ML estimates (not simulated directly):

Q: What does ML-r²SCAN give for largely disordered AlZr on amorphous SiO2 (remark: a learned potential made the glass; this method failed a lab check)?
A: The effective gate work function φm,eff is 3.71 eV.

Task: estimate the ML-r²SCAN result for the SiO₂/Al₃W interface (remark: a learned potential made the glass; this method failed a lab check).
Answer: effective gate work function φm,eff 4.00 eV

Task: estimate the ML-r²SCAN result for Cd3Si on amorphous SiO2 (remark: a learned potential made the glass; this method failed a lab check).
Answer: effective gate work function φm,eff 3.93 eV

Task: estimate the ML-r²SCAN result for the HfO₂/largely disordered Au₃Ir interface (remark: a learned potential made the glass; this method failed a lab check).
Answer: effective gate work function φm,eff 5.09 eV

Task: estimate the ML-r²SCAN result for the Al₂O₃/Rh interface (remark: a learned potential made the glass; this method failed a lab check).
Answer: effective gate work function φm,eff 4.85 eV

Task: estimate the ML-r²SCAN result for the HfO₂/Ni₃Ti interface (remark: a learned potential made the glass; this method failed a lab check).
Answer: effective gate work function φm,eff 4.06 eV

Task: estimate the ML-r²SCAN result for the ZrO₂/ReRh interface (remark: a learned potential made the glass; this method failed a lab check).
Answer: effective gate work function φm,eff 4.50 eV

Q: What does ML-r²SCAN give for the ZrO₂/largely disordered Re₃Y interface, interfacial oxygen 7 nm⁻² (remark: a learned potential made the glass; this method failed a lab check)?
A: The effective gate work function φm,eff is 3.74 eV.

Q: What does ML-r²SCAN give for the HfO₂/largely disordered Hf₃Sc interface (remark: a learned potential made the glass; this method failed a lab check)?
A: The effective gate work function φm,eff is 3.50 eV.

Q: What does ML-r²SCAN give for the HfO₂/crystalline IrTiC₂ interface, interfacial oxygen 4.5 nm⁻² (remark: a learned potential made the glass; this method failed a lab check)?
A: The effective gate work function φm,eff is 4.11 eV.

Task: estimate the ML-r²SCAN result for largely disordered AgRe on amorphous ZrO2 (remark: a learned potential made the glass; this method failed a lab check).
Answer: effective gate work function φm,eff 4.01 eV

Q: What does ML-r²SCAN give for the HfO₂/Ca₃Ti interface, interfacial oxygen 2 nm⁻² (remark: a learned potential made the glass; this method failed a lab check)?
A: The effective gate work function φm,eff is 3.30 eV.